| Crystal | Space group | Method | Vacuum work function [eV] |
|---|---|---|---|
| orthorhombic Ti$_3$S(021) surface | Cmcm, No. 63 | ML-r2SCAN+rVV10 | 3.91 |